At the ML-r2SCAN meta-GGA level, Zr5Si3 on top of CdTe(001) shows an areal energy density of the interface of 0.3 J/m².

According to ML-r2SCAN meta-GGA, the dilute limit of V doping in body-centered cubic Nb has an E_sol relative to the pure solute element of 0.3 eV.

According to ML-r²SCAN+rVV10 with HSE06 band edges, an Os(0001) contact to single-layer phosphorene (remark: this method failed a lab check) has a Schottky barrier Φ_n of 0.4 eV.

At the ML-r²SCAN+rVV10 level, IrO2(101) (P4_2/mnm) deposited on MoS2(0001) (P6_3/mmc) (remark: this method failed a lab check) shows a work of separation per unit area of 0.5 J/m².